These calculated values have been blurred a little, so none is exact

monoclinic HfO2 [P21/c], N on O's site next to interstitial Li; approximate HSE06 (remark: some electrons of N_O–Li_i(-2) may be the host's own; some electrons of Li_i(-1) may be the host's own); complex binding energy (N<sub>O</sub><sup>-</sup> + Li<sub>i</sub><sup>-</sup> -> (N<sub>O</sub>-Li<sub>i</sub>)<sup>2-</sup>, energy cost of separating the pair): -0.13 eV